Estimates, from a fitted model

Columns: ML-estimated elastic stiffness constant C11 [gigapascals]; ML-estimated Debye temperature [kelvin]; ML-estimated melting point [K]; ML-estimated bulk modulus [GPa]; ML-estimated volume per atom [Å³/atom]
Cu2AlSc is 151 380 1420 110 14.8
Nd0.95La0.05 is 54 160 1224 32 34
Sr1.97Ca0.03ReNiO6 is 239 390 1865 160 12.2
Ag2K is 53 170 800 36 25
Zn10.03Co2.698Rh0.142 is 185 350 1025 110 13.8
Cr0.74Ga0.26CuO2 is 245 460 1823 160 10.9
La2P4Os is 183 320 1793 110 21
SrCu(HfO3)2 is 298 430 2349 160 12.3
Zn0.93Ni0.07 (space group Fm-3m) is 142 330 833 90 14.4
CHfV (space group Im-3m) is 326 390 2705 190 13.2
Ba5CeFe2W2O15 is 201 350 1949 130 14.0
MnSiSe3 is 105 210 1176 37 23
HoCs3Br6 is 27.2 120 1088 13 42
Sn3RhCo is 194 270 1176 120 18.7
GaNa6AsI2O6 is 60 280 1173 37 18.7
CeSb12C4 is 105 220 1057 53 24